Machine-learned estimates follow: all values approximate what the named method would give, and none is a calculation or measurement. Some random noise has been added.

System: an interstitial palladium atom placed at the VGe₂-on-Si(111) interface (remark: an idealized interface); functional: surrogate r2SCAN meta-GGA; segregation energy per atom (most stable interface position minus a position inside the semiconductor): about -1.3 eV.
Note that the surrogate r2SCAN meta-GGA interface segregation energy for the Pt_i defect sitting between the NbRh₃ film and the Si(001) surface (remark: an idealized interface) is -2.1 eV.
The value we adopt for the surrogate r2SCAN meta-GGA segregation energy (final minus initial energy as the dopant leaves the semiconductor interior for the best interface site) of one lithium atom in an interstitial position at the interface of TiCu₂Al on Si(110) (remark: an idealized interface) is about -0.9 eV.
Entry for a single sulfur interstitial at the boundary between Si(110) and a film of Pd (remark: an idealized interface): surrogate r2SCAN meta-GGA segregation energy = -2.3 eV.
For interstitial cobalt at the interface of CoSi (FeSi type) on Si(111) (remark: an idealized interface), the best-site segregation energy at the surrogate r2SCAN meta-GGA level of theory is -2.2 eV.
Density functional theory with surrogate r2SCAN meta-GGA puts the segregation energy (dopant energy at the best interface site minus that inside the semiconductor) for ZrGe on Si(111) with the zirconium interstitial at the interface (remark: an idealized interface) at -1.55 eV.
With surrogate r2SCAN meta-GGA, the dopant segregation energy (best interface site relative to the semiconductor interior, negative if the interface is preferred) for interstitial copper at the interface that SiGe(001) forms with CaSi (remark: an idealized interface) is about -1.3 eV.
Turning to indium occupying one Ge site at an interface site in the IrGe (MnP type)/Ge(110) stack (remark: an idealized interface), the surrogate r2SCAN meta-GGA interfacial dopant segregation energy amounts to -1.2 eV.
Surrogate r2SCAN meta-GGA puts the bulk-to-interface segregation energy for a single chromium interstitial in the interfacial region of Er₅Si₃/Ge(001) (remark: an idealized interface) at -3.40 eV.
Note that the surrogate r2SCAN meta-GGA segregation energy (energy change on moving the dopant from inside the semiconductor to its most stable interface site) for the C_i defect at the interface of Si(110) with an overlayer of FeB₄ (relaxed from COD 1512396) (remark: an idealized interface) is -1.15 eV.
